All results below come from a machine-learned surrogate that estimates what the named method would give; none is a calculation or measurement. Some random noise has been added.

According to ML-r2SCAN, the segregation energy per dopant atom for VN (rock salt) on Si(110) with Sc at an interstitial site at the interface (remark: an idealized interface) equals -1.32 eV.
Modelling the Ni(001)/N-ended ε-TaN-type TaN(11-21) junction incorporating a sheet density of 3.8e14 O atoms per cm² (remark: this method has passed no lab check, and failed one on pairs that react) with ML-r2SCAN+rVV10, one finds that the impurity-modified work of separation is about 2.2 J/m2.
Using ML-r2SCAN+rVV10, we find that the interfacial work of separation (both surfaces relaxed, impurity retained by the one that binds it more strongly) for a film of Pt(001) on fluorite-type SrF2(111) with H at a coverage of 1/2 ML at the interface (remark: this method failed a lab check: a work of adhesion's change between two substrates) is 0.42 J/m².
Going by ML-r2SCAN, the segregation energy per atom (most stable interface position minus a position inside the semiconductor) for the Mn_i defect at the interface of Ta on Ge(110) (remark: an idealized interface) should be -4.59 eV.
In ML-r2SCAN, the segregation energy (energy change on moving the dopant from inside the semiconductor to its most stable interface site) associated with a substitutional C atom at the plane of contact between Y and Si(111) (remark: an idealized interface) is about -0.72 eV.
With exchange and correlation described by ML-r2SCAN, the segregation energy (minimum dopant energy over interface sites minus its energy within the semiconductor) for Zn on a host lattice site at the plane of contact between HfIr3 and Si(111) (remark: an idealized interface) is -1.74 eV.
With exchange and correlation described by ML-r2SCAN, the segregation energy for an interface between amorphous Ta0.9Nb0.1O2.5 and Si(001) containing an extra Pt atom between lattice sites (remark: an idealized interface; a learned potential made the glass) is -0.71 eV.
